ML-DFT-r2SCAN predicts that tetragonal Eu3MgMnCu8Hg3Se16 (I-42m) has a widest phononic band gap of 36 1/cm.

ML-DFT-r2SCAN predicts that Ti4Sc2Nb2W (P-1) has a reflectance (λ = 633 nm) of 58 %.

ML-DFT-r2SCAN gives orthorhombic calcium zirconium nitride (Ca7ZrN6) (Ibam) a C12 of 55 GPa.

ML-DFT-r2SCAN gives ZnNiIrRu (P-4m2) a reflectance (λ = 550 nm) of 69 %.

ML-DFT-r2SCAN predicts that orthorhombic erbium thorium zirconium boride (ErThZr2B6) (Cmcm) has an ε_2^inter(2 eV) of 15.

ML-DFT-r2SCAN gives rhombohedral zinc zirconium oxide (Zn2Zr7O16) (R-3) (at 300 kelvin) a κ_L,c of 3.5 W/(m K).

ML-DFT-r2SCAN predicts that tetragonal Ca-Ir-Zr compound CaIr4Zr3 (P4/mmm) has a bare conduction-electron plasma energy E_p of 5.0 eV.

ML-DFT-r2SCAN predicts that orthorhombic tantalum manganese silicide (TaMnSi4) (Immm) has a C11 of 387 GPa.

ML-DFT-r2SCAN gives monoclinic barium lanthanum silicide (Ba5La10Si9) (C2/m) an A_U of 0.4.

ML-r2SCAN shifted to the HSE06 gap predicts that triclinic Ti(SO4)(OH)2 (P-1) has an energy at which direct absorption first reaches 10 per micrometre of 4.7 eV.

ML-HSE06 with spin–orbit coupling predicts that In0.5625Ga0.4375P/Hg0.1875Zn0.1875Mg0.625S0.625Se0.375 on AlAs(001) has a predicted bandgap of the second layer of 2.6 eV.

ML-r2SCAN+rVV10 predicts that tetragonal Bi2TeAs2Pt3S (I-4m2) has an ε_2^inter(3 eV) of 17.